Surrogate-model predictions

1. InGaAs2(001) [zincblende (100)] on cubic CuI(100): ML-predicted r2SCAN+rVV10 work of separation 1.1 J/m^2
2. NbRh3(100) on Ba4Sb2O(001): ML-predicted r2SCAN+rVV10 (remark: this method failed a lab check: work of separation) work of separation 1.9 J/m^2
3. Pm-3m YAg(100) on I4/mmm Ca4Sb2O(001): ML-predicted r2SCAN+rVV10 (remark: this method failed a lab check: work of separation) work of separation 1 J/m^2
4. P63/mmc Re(0001) on P63/mmc Tb(0001): ML-predicted r2SCAN+rVV10 work of separation 3.7 J/m^2
5. Al-terminated Ti3AlC2(0001)–CuPd(110) interface: ML-predicted r2SCAN+rVV10 (remark: this method has passed no lab check, and failed one on pairs that react) work of separation 4 J/m^2
6. Cu(100) on NaMgF3(010): ML-predicted r2SCAN+rVV10 (remark: this method failed a lab check: work of separation) work of separation 0.5 J/m^2
7. Pt2Si(112) on ScGe(010): ML-predicted r2SCAN+rVV10 work of separation 2.8 J/m^2
8. I4/mmm TiAl3(001) on P-43m Cu3TaSe4(110): ML-predicted r2SCAN+rVV10 (remark: this method failed a lab check: work of separation) work of separation 1.5 J/m^2